Estimated by a model fitted to DFT

[surrogate HSE06] 4H-SiC, Cl on the C site next to Fe in place of one C atom: Fermi-level-dependent binding energy at mid-gap = 1.12 eV
[ML-HSE06] monoclinic Ga2O3, C in place of one O atom paired with an extra, interstitial Na atom: binding energy of the complex formed via C_O(+4) + Na_i(+1) → C_O–Na_i(+5) = -1.52 eV
[ML-estimated HSE06] monoclinic HfO2, vacancy left by a missing Hf atom paired with N substituting for O at nearest-neighbour distance: complex binding energy, N_O(-1) + v_Hf(-1) → N_O–v_Hf(-2) = 2.39 eV
[ML-HSE06] HfZrO4 [Pc], complex of an interstitial Cu atom and P on the Zr sublattice at nearest-neighbour separation, an ordered alloy: binding energy with the Fermi level at mid-gap = 0.77 eV
[ML-estimated HSE06] diamond cubic Si, nearest-neighbor pair of an extra, interstitial iron atom and a fluorine atom at an interstitial site: binding energy for E_F pinned at the conduction band's bottom = 0.59 eV